ML-HSE06 gives SrAgTlTe2S (Cmcm) a high-frequency dielectric constant of 9.5.
ML-r²SCAN+rVV10 predicts that amorphous aluminum scandium lanthanum oxynitride (Al0.75Sc0.19La0.06O0.782N0.479) (remark: a learned potential made the glass) has a mass per unit volume of 3.51 g cm⁻³.
ML-r2SCAN gives the (001) face of LiRbO (Pnma) an ionisation energy of 1.92 eV.
ML-r²SCAN with HSE06 band edges predicts that a silicon-on-gallium substitution (Si_Ga) in Ga2Sr3P4 (C2/c) (remark: further charges may be stable) has a (+/0) CTL above the VBM of 1.64 eV.
ML-r²SCAN+rVV10 with HSE06 band edges predicts that NaCl (100) [Fm-3m] with a NbAu2 (10-11) [P6/mmm] overlayer (remark: this method failed a lab check) has an n-type barrier height of 2.34 eV.
ML-r²SCAN+rVV10 gives the (11-1) face of Zn5Na16Te8 (P-1) an ionisation energy of 3.26 eV.
ML-r²SCAN with HSE06 band edges predicts that interstitial Cs in CsTa3O6(TeO3)2 (P-3m1) (in the growth that favours it most) (remark: further charges may be stable) has a defect formation energy E^f for a mid-gap Fermi level of 1.58 eV.
ML-r²SCAN+rVV10 predicts that C16H12AgClN2O4S (P-1) has a hole eff. mass of 8.5 m₀.
ML-r2SCAN gives MoBeS2 (P-6m2) a compression modulus of 135 GPa.
ML-r2SCAN gives amorphous Mo0.73Al0.27 (remark: a learned potential made the glass; the modulus is about 15% above a fully relaxed glass's) a Young's modulus E of 173 GPa.
ML-r²SCAN with HSE06 band edges predicts that S on O's site in LiTaO3 (R3c) (remark: further charges may be stable) has a (+/0) CTL above the VBM of 1.98 eV.
ML-r²SCAN+U predicts that CoNa2O3 (Cmcm) has a compression modulus of 65 GPa.
ML-r2SCAN gives Ca4Na2SiAs2 (I4/mmm) a compression modulus of 37.2 GPa.
ML-r²SCAN+rVV10 on a learned potential's paths predicts that tellurium vacancy migration in SrTe (Fm-3m) (ion charge: -2, path: the easiest) has an activation barrier for hopping of 1.90 eV.
ML-r2SCAN gives CsH5I2O6F4 (P2_1/c) a hole eff. mass of 7.5 m₀.
ML-r2SCAN gives In2Ge3O9 (R32) a predicted energy band gap of 2.66 eV.